ML-r²SCAN+rVV10 gives monoclinic CuK₃P₂S₇ (P2₁/c, #14) an electron effective mass m_e* along the c direction of 2.34 m_e.